Surrogate-model predictions

At the ML-HSE06 level, a nearest-neighbor pair of an Y_Sc substitution and Ga in place of one O atom in bixbyite Sc2O3 (remark: shallow levels aren't counted) shows a ε(0/-1) referenced to the valence band edge of 3.43 eV.
According to surrogate HSE06, an extra, interstitial Ni atom beside Ge in place of one Ga atom in β-Ga2O3 (remark: shallow levels aren't counted) has a +3/+2 thermodynamic level (from VBM) of 2.08 eV.
At the ML-HSE06 level, substitutional oxygen on the silicon sublattice next to yttrium on the silicon site in α-quartz SiO2 (remark: shallow levels aren't counted) shows a ε(-2/-3) − E_V of 6.32 eV.
At the ML-HSE06 level, Nb on Hf's site next to P on O's site in monoclinic HfO2 (remark: shallow levels aren't counted) shows a -1/-2 charge-state transition energy above the VBM of 4.77 eV.
According to estimated HSE06, the nearest-neighbour configuration of the Cl_N substitutional defect and Lu occupying one Al site in wurtzite AlN (remark: shallow levels aren't counted) has a +1/0 level relative to the VBM of 4.8 eV.
According to surrogate HSE06, the Cd_Zn-Ta_Zn pair in InGaZnO4 [P2/m] (an ordered alloy) (remark: shallow levels aren't counted) has a transition level for +2/+1 relative to the VBM of 2.73 eV.
According to surrogate HSE06, Mg on O's site next to P on Mg's site in rock-salt MgO (remark: shallow levels aren't counted) has a (+7/+5) level measured from the valence band maximum of 1.63 eV.
At the ML-predicted HSE06 level, the Ca-on-Cd substitution directly beside an extra H atom between lattice sites in zinc-blende CdTe (remark: shallow levels aren't counted) shows an energy of the +1/-1 transition above the valence band top of 1.38 eV.
At the ML-predicted HSE06 level, the Te_O substitutional defect as a nearest neighbour of the N_O substitutional defect in cubic Y2O3 (remark: shallow levels aren't counted) shows a transition level above valence band (-1/-2) of 5.66 eV.
According to estimated HSE06, a chromium interstitial beside hafnium at an aluminum site in α-Al2O3 (remark: shallow levels aren't counted) has a transition level above valence band (-1/-2) of 7.83 eV.
According to ML-HSE06, one Re atom in place of a host In atom paired with La occupying one In site at nearest-neighbour distance in zinc-blende InP [F-43m] (remark: shallow levels aren't counted) has an energy of the +2/+1 transition above the valence band top of 0.6 eV.
At the estimated HSE06 level, substitutional sulfur on the oxygen sublattice paired with titanium on the zirconium site in monoclinic ZrO2 (remark: shallow levels aren't counted) shows a thermodynamic charge transition level (+2/0) from the valence band of 2.02 eV.
At the ML-estimated HSE06 level, C on the As site next to Na substituting for Ga in zinc-blende GaAs (remark: shallow levels aren't counted) shows a 0/-1 level relative to the VBM of 0.11 eV.
According to estimated HSE06, a complex of a Ge_B substitution and a V_N vacancy in cubic BN (remark: shallow levels aren't counted) has a thermodynamic charge transition level (0/-1) from the valence band of 4.57 eV.
According to ML-predicted HSE06, Ti at a Si site paired with a Li atom at an interstitial site in 4H-SiC (remark: shallow levels aren't counted) has a +1/0 level relative to the VBM of 2.36 eV.
At the estimated HSE06 level, the Hf_Be-Li_Be pair in wurtzite BeO (remark: shallow levels aren't counted) shows a -1/-3 ionization level above the VBM of 9.27 eV.
According to ML-HSE06, the first-neighbour pair formed by the Cl-on-Se substitution and an extra Cu atom between lattice sites in 2H-WSe2 (remark: shallow levels aren't counted) has a transition level above valence band (+2/+1) of 0.82 eV.
At the estimated HSE06 level, Br at a site normally held by O immediately neighbouring one Ti atom in place of a host La atom in rhombohedral LaAlO3 [R-3c] (remark: shallow levels aren't counted) shows a +1/0 ionization level above the VBM of 4.35 eV.
At the estimated HSE06 level, S substituting for N adjacent to Ca occupying one Si site in β-Si3N4 (remark: shallow levels aren't counted) shows a transition level above valence band (+1/0) of 1.06 eV.
At the surrogate HSE06 level, a complex of an extra, interstitial Ni atom and a Ni_i interstitial in rutile TiO2 (remark: shallow levels aren't counted) shows a +1/0 ionization level above the VBM of 2.75 eV.
At the ML-predicted HSE06 level, Re replacing a Ga atom paired with Ta at a Ga site in wurtzite GaN [P63mc] (remark: shallow levels aren't counted) shows a location of ε(+5/+4) above the valence band edge of 0.02 eV.
At the ML-HSE06 level, the F-on-As substitution paired with a single Hf atom replacing In at nearest-neighbour distance in CuAu-type InGaAs2 (an ordered alloy) (remark: shallow levels aren't counted) shows a ε(+1/-1) − E_V of 0.61 eV.
At the ML-estimated HSE level, an interstitial Cr atom adjacent to an interstitial vanadium atom in silicon-I (remark: shallow levels aren't counted) shows a (+1/0) level relative to the valence band maximum of 1.06 eV.
At the ML-HSE06 level, the nearest-neighbour configuration of Ge substituting for Ca and one S atom in place of a host F atom in CaF2 [Fm-3m] (remark: shallow levels aren't counted) shows a transition level above valence band (+2/+1) of 2.77 eV.
At the ML-predicted HSE06 level, the Se_O-Zn_Ge pair in hexagonal GeO2 (remark: shallow levels aren't counted) shows a thermodynamic charge transition level (+3/+2) from the valence band of 0.78 eV.
At the ML-estimated HSE06 level, Na substituting for Si paired with interstitial Be in Si2N2O [Cmc21] (remark: shallow levels aren't counted) shows a ε(0/-1) referenced to the valence band edge of 2.69 eV.
At the estimated HSE06 level, the first-neighbour pair formed by Sc occupying one Hf site and substitutional Ag on the Hf site in Hf0.5Zr0.5O2 in hafnia's polar orthorhombic form, with Hf and Zr in alternate (001) planes (remark: shallow levels aren't counted) shows a (+1/0) level measured from the valence band maximum of 0.55 eV.
According to surrogate HSE06, a complex of a vacancy on the oxygen site and an extra, interstitial cobalt atom in HfSiO4 [I41/amd] (remark: shallow levels aren't counted) has a E(+1/0) − E_VBM of 5.13 eV.
According to estimated HSE06, the Mn_i-O_i pair in diamond-cubic Ge [Fd-3m] (remark: shallow levels aren't counted) has a ε(+2/+1) referenced to the valence band edge of 0.12 eV.
At the ML-estimated HSE06 level, the F_O-Cl_i pair in alpha-SnO [P4/nmm] (remark: shallow levels aren't counted) shows an energy of the +2/0 transition above the valence band top of 0.11 eV.
According to estimated HSE06 hybrid DFT, the vanadium interstitial adjacent to a nickel substitutional on molybdenum in molybdenite (MoS₂) [P6₃/mmc] (remark: shallow levels aren't counted) has a transition level above valence band (0/-1) of 0.55 eV.
At the surrogate HSE06 level, the Zn monovacancy immediately neighbouring the Ti_Zn substitutional defect in zinc-blende ZnTe (remark: shallow levels aren't counted) shows a transition level above valence band (-1/-2) of 1.46 eV.